The (10-14) surface of CaSnTe2 in R-3m was studied in ML-r²SCAN+rVV10, where its surface energy σ equals 0.4 J m⁻².
A neutral Sc vacancy (V<sub>Sc</sub>) in GaSc<sub>3</sub> in P6<sub>3</sub>/mmc (μ_Sc at the Sc-rich limit) was studied in ML-r²SCAN, where its formation energy equals 1.3 eV.
Within ML-r²SCAN+rVV10, the rock-salt NbN(100)/o-Zr<sub>3</sub>N<sub>4</sub>(100) interface (remark: this method failed a lab check) is found to have a work per unit area to separate the interface into two free surfaces of 2.2 J m⁻².
Within ML-r²SCAN with HSE06's shift, amorphous Ge81C19 oxide (remark: a learned potential made the glass; this method failed a lab check) is found to have a predicted Tauc band gap of 5.1 eV.
Within ML-r²SCAN, Sr<sub>4</sub>Cs<sub>4</sub>AsP<sub>3</sub>O<sub>16</sub> in Pnma (300 K) is found to have a lattice thermal conductivity κ<sub>l</sub> in the absence of isotopic disorder of 0.7 W/mK.
Within ML-r²SCAN+rVV10 with HSE06 band edges, single-layer PbI<sub>2</sub> supported on Tl(0001) (remark: this method failed a lab check) is found to have a Schottky barrier to the conduction band of -0.4 eV.
MnZrFe<sub>2</sub> in Fm-3m was studied in ML-r²SCAN, where its shear modulus equals 43 GPa.
Interstitial O (O<sub>i</sub>) in MgSb<sub>2</sub>O<sub>6</sub> in P-31m was studied in ML-HSE06 (remark: further charges may be stable), where its (+/0) donor level above the valence band equals 1.5 eV.
the In(101)–BaF<sub>2</sub>(110) (fluorite type) interface was studied in ML-r²SCAN+rVV10 with HSE06 band edges, where its Schottky barrier to the conduction band equals 3.1 eV.
Within ML-r²SCAN, Zn<sub>12</sub>La<sub>2</sub>As<sub>7</sub> in P-3 is found to have an E<sub>f</sub> of -0.4 eV per atom.
Within ML-r²SCAN+rVV10, glassy Ti<sub>17.3</sub>Si<sub>11.9</sub>Zr<sub>4.8</sub>O<sub>62</sub>N<sub>4</sub> (remark: a learned potential made the glass) is found to have a ΔE<sub>f</sub> of -3.1 eV per atom.
melt-quenched amorphous Co<sub>4</sub>Si was studied in ML-r²SCAN (remark: a learned potential made the glass), where its total dielectric constant (electronic + ionic) equals 14.
Within ML-r²SCAN, Lu<sub>2</sub>SrO<sub>4</sub> in Fd-3m (remark: without LO-TO splitting) is found to have a highest phonon wavenumber at q = 0 (without LO–TO splitting) of 583 1/cm.
A neutral Cu vacancy (V<sub>Cu</sub>) in SnBeCu<sub>2</sub>O<sub>4</sub> in I-4 (μ_Cu at the Cu-rich limit) was studied in ML-r²SCAN, where its formation energy equals -0.1 eV.
SnCo<sub>2</sub>Ba<sub>2</sub> in C2/c was studied in ML-r²SCAN+rVV10, where its B<sub>0</sub> equals 38 GPa.
Within ML-r²SCAN+rVV10, P-62m CaAgP(10-10) on Fm-3m MgO(100) (remark: this method failed a lab check) is found to have a work per unit area to separate the interface into two free surfaces of 0.8 J m⁻².
Within ML-r²SCAN, crystalline Os3Tc on amorphous HfSiO4 (remark: a learned potential made the glass; this method failed a lab check) is found to have a WF_eff of 4.8 eV.
marcasite-type NiSb<sub>2</sub>(010) on orthorhombic Bi<sub>2</sub>S<sub>3</sub>(100) was studied in ML-r²SCAN+rVV10 with HSE06 band edges (remark: this method failed a lab check), where its Schottky barrier to the conduction band equals 0.0 eV.
NiGa2Se4 in P1 was studied in ML-r²SCAN+rVV10, where its B<sub>0</sub> equals 43 GPa.
Within ML-r²SCAN, the Zn<sub>5</sub>Tl<sub>6</sub>Na<sub>4</sub>I<sub>20</sub> (-112) surface in P-1 is found to have an E<sub>vac</sub> − E<sub>VBM</sub> of 6.3 eV.
the Sb<sub>2</sub>OF<sub>8</sub> (001) surface in P2/c was studied in ML-r²SCAN+rVV10, where its E<sub>vac</sub> − E<sub>VBM</sub> equals 10.3 eV.
Ni2B on Ge(110) was studied in ML-r²SCAN, where its interfacial energy per unit area (γ<sub>int</sub>) equals 1.0 J m⁻².
Co(0001) on SnO2(110) (rutile structure) was studied in ML-r²SCAN+rVV10 (remark: this method failed a lab check), where its reversible work per unit area to separate the interface into two free surfaces equals 1.9 J m⁻².
Within ML-r²SCAN, Li<sub>16</sub>Sr<sub>3</sub>Ba<sub>9</sub>Si<sub>6</sub>Ge<sub>2</sub>N<sub>24</sub> in P2<sub>1</sub>/c is found to have a shear modulus of 52 GPa.
Within ML-r²SCAN, a-Al<sub>2</sub>O<sub>3</sub> with a crystalline Ti<sub>3</sub>Ir overlayer (remark: a learned potential made the glass) is found to have a W<sub>sep</sub> (unrelaxed) of 4.0 J m⁻².
Within ML-r²SCAN+rVV10, cubic perovskite PaRbO<sub>3</sub> is found to have a B<sub>0</sub> of 146 GPa.
Within ML-HSE06, HfSi<sub>2</sub>O<sub>6</sub> in C2 is found to have a predicted bandgap of 7.2 eV.
Within ML-r²SCAN, the AlCu<sub>2</sub>Tb<sub>2</sub> (103) surface in Immm is found to have a surface energy σ of 1.2 J m⁻².
the a-Sc<sub>0.8</sub>Ba<sub>0.2</sub>O<sub>1.4</sub>/4H-SiC interface was studied in ML-r²SCAN with hybrid band edges (remark: a learned potential made the glass; this method failed a lab check), where its CBO (barrier for electrons) equals 0.5 eV.
the Al<sub>2</sub>Sc<sub>2</sub>MgO<sub>7</sub> (100) surface in P2<sub>1</sub>/m was studied in ML-r²SCAN, where its surface energy σ equals 1.1 J m⁻².
Within ML-r²SCAN, a-ZrO<sub>2</sub> with a crystalline Ta<sub>3</sub>AlN<sub>4</sub> overlayer (remark: a learned potential made the glass) is found to have a W<sub>sep</sub> (unrelaxed) of 2.3 J m⁻².
Within ML-r²SCAN, a single Rh ↔ Cr site swap in Rh<sub>3</sub>CrNa<sub>4</sub>S<sub>8</sub> in R-3m (charge: 0) is found to have an energy cost of swapping two nearby atoms of 0.8 eV.